Learned estimates of DFT results.

* scandium gold carbide Sc₃AuC (space group I4/mcm): ML-r²SCAN plasma frequency 2.4 eV
* lithium niobium oxide LiNbO₃ (space group R3̄), Tm-on-Li substitution (Tm_Li), in the growth that favours it most: ML-r2SCAN with HSE06 band edges (remark: further charges may be stable) formation energy with Fermi level in mid gap -1.6 eV